Machine-learning estimates, not calculations

Calculations on Fm-3m Ni(111) on I4/mmm Ca4Bi2O(001) with ML-predicted r2SCAN+rVV10 (remark: this method failed a lab check: work of separation) yield an ideal work of separation of 1.65 J/m^2. With ML-predicted r2SCAN+rVV10, we obtain for rhombohedral Al₂O₃ (011̄2) deposited on BaO₂ (110) an ideal work of separation of 1.12 J/m^2. With ML-predicted r2SCAN+rVV10, we obtain for P-3m1 SrMg2Bi2(0001) on Fm-3m SrF2(111) an ideal work of separation of 0.61 J/m^2. With ML-predicted r2SCAN+rVV10, we obtain for SrS₂ (100) deposited on Ba₃Nb₂O₈ (011̄2) an ideal work of separation of 1.15 J/m^2. With ML-predicted r2SCAN+rVV10, we obtain for Bi₂GeO₅ (100) deposited on Au₂O₃ (100) an ideal work of separation of 1.73 J/m^2. With ML-predicted r2SCAN+rVV10, we obtain for I41/amd Sn(100) on I4/mcm CuAl2(211) an ideal work of separation of 1.44 J/m^2. With ML-predicted r2SCAN+rVV10, we obtain for HfRu (100) deposited on AuSn (101̄1) an ideal work of separation of 3.93 J/m^2. With ML-predicted r2SCAN+rVV10, we obtain for Co₂B (110) deposited on Sc₂O₂S (0001) (remark: this method failed a lab check: work of separation) an ideal work of separation of 1.66 J/m^2.